Machine-learning estimates, not calculations

estimated r2SCAN+rVV10 predicts that hexagonal YCu<sub>5</sub>(10-10) on top of cubic La(111) has a separation work of 2.5 J/m2.
estimated r2SCAN+rVV10 predicts that cubic ZnS(110) on top of monoclinic InTaO<sub>4</sub>(110) has a separation work of 1.2 J/m2.
estimated r2SCAN+rVV10 gives Al(111) on LaAlO3(11−20) (rhombohedral perovskite structure) (remark: this method failed a lab check: a work of adhesion's change between two substrates) an ideal work of separation (W<sub>sep</sub>) of 1.2 J/m2.
estimated r2SCAN+rVV10 predicts that cubic Ge(110) on top of cubic Cu<sub>3</sub>NbS<sub>4</sub>(110) has a separation work of 1.1 J/m2.
estimated r2SCAN+rVV10 gives NiAs-type RhTe(10-11) on top of tetragonal SrO<sub>2</sub>(001) (remark: this method failed a lab check: work of separation) a separation work of 0.5 J/m2.
estimated r2SCAN+rVV10 predicts that trigonal AlPO<sub>4</sub>(0001) on top of hexagonal Na<sub>3</sub>P(10-10) has a separation work of 2 J/m2.
estimated r2SCAN+rVV10 predicts that cubic Nb<sub>3</sub>Al<sub>2</sub>C(110) on top of cubic Ta<sub>3</sub>Al<sub>2</sub>C(110) has a separation work of 6 J/m2.
estimated r2SCAN+rVV10 gives hexagonal AlN(11-20) on top of antiperovskite K<sub>3</sub>AuO(100) a separation work of 0.8 J/m2.